# Properties predicted by machine learning for materials that may not exist

Crystal, Space group, Theory, Result
trigonal La3ScS2, P-3m1, ML-r2SCAN+rVV10, √⟨v_F²⟩ 2.95 ×10⁵ m/s
hexagonal YHf3CdB6W2C, P-6m2, ML-DFT (r2SCAN), average interband ε₂ between 800 and 2500 nm 26.9
tetragonal Nb2RuPdSn2, I-42d, ML-r2SCAN shifted to the HSE06 gap, refractive index for 589 nm light polarised parallel to the c-axis 6.39
molybdenum dioxide (100) (tugarinovite type) covered by CuZn(110), -, ML-r2SCAN+rVV10, interfacial spacing d 1.81 Å